Machine-learning estimates for real and hypothetical materials (not calculations)

When SrCdOCl₂ [Ima2] (temperature: 300 K) is calculated with ML-r2SCAN meta-GGA, the lattice thermal conductivity κl in the absence of isotopic disorder is 1.2 W/(m·K). When Sr₆Al₁₃Bi₃P₆S₂₁ [P2/m] is calculated with ML-r2SCAN meta-GGA, the ε_elec from r2SCAN is 5.8.